Estimates for ideal, clean interfaces

With surrogate r2SCAN+rVV10, we obtain for tetragonal TiAl3(101) on cubic LaRh2(111) a work of separation W_sep of 3.33 J m⁻².

With surrogate r2SCAN+rVV10, we obtain for Fm-3m HfB12(111) on P-31c Ti3O(0001) a work of separation W_sep of 8.7 J m⁻².

Calculations on Pm-3n V3Ge(110) on Cmcm AgCuS(010) with surrogate r2SCAN+rVV10 (remark: this method failed a lab check: work of separation) yield a work of separation W_sep of 3.65 J m⁻².

With surrogate r2SCAN+rVV10, we obtain for orthorhombic HfGe2(001) on trigonal BaMg2Sb2(10-11) (remark: this method failed a lab check: work of separation) a work of separation W_sep of 1.02 J m⁻².

With surrogate r2SCAN+rVV10, we obtain for cubic MgRh2O4(110) on cubic PtAs2(110) a work of separation W_sep of 2.26 J m⁻².

With surrogate r2SCAN+rVV10, we obtain for hexagonal Sr(10-10) on rhombohedral RbHoSe2(0001) (remark: this method failed a lab check: work of separation) a work of separation W_sep of 0.82 J m⁻².

Calculations on P6/mmm YB2(10-11) on Pm-3m LaSn3(110) with surrogate r2SCAN+rVV10 yield a work of separation W_sep of 2.17 J m⁻².

Calculations on Cmmm Ta5B6(010) on P213 RhSi(110) with surrogate r2SCAN+rVV10 yield a work of separation W_sep of 3.97 J m⁻².

Calculations on Pm-3m Ca3BiN(110) on F-43m AlP(110) with surrogate r2SCAN+rVV10 yield a work of separation W_sep of 0.87 J m⁻².

With surrogate r2SCAN+rVV10, we obtain for cubic Cu15Si4(100) on cubic Rh(100) a work of separation W_sep of 4.7 J m⁻².

With surrogate r2SCAN+rVV10, we obtain for orthorhombic Cr3C2(101) on cubic Mo(110) a work of separation W_sep of 5.51 J m⁻².

Calculations on cubic LiTl(110) on cubic LaRh2(111) with surrogate r2SCAN+rVV10 yield a work of separation W_sep of 2.01 J m⁻².

Calculations on orthorhombic NbB(001) on hexagonal Sc2O2S(0001) with surrogate r2SCAN+rVV10 (remark: this method failed a lab check: work of separation) yield a work of separation W_sep of 1.82 J m⁻².

Calculations on P63/mcm Ti5Si3(0001) on P63/mmc Na3P(0001) with surrogate r2SCAN+rVV10 (remark: this method failed a lab check: work of separation) yield a work of separation W_sep of 1.34 J m⁻².

Calculations on tetragonal BaTiO3(110) on cubic SrZrO3(100) with surrogate r2SCAN+rVV10 yield a work of separation W_sep of 1.58 J m⁻².

Calculations on tetragonal TaRu(110) on cubic MgAu(110) with surrogate r2SCAN+rVV10 yield a work of separation W_sep of 3.22 J m⁻².